Estimates for ideal, clean interfaces

1. orthorhombic tungsten ditelluride (001)/tetragonal diplatinum silicide (101) interface: ML-estimated r2SCAN+rVV10 work of separation 0.9 J/m²
2. tetragonal zirconium trialuminide (001)/hexagonal yttrium diboride (112̄0) interface: ML-estimated r2SCAN+rVV10 work of separation 2.7 J/m²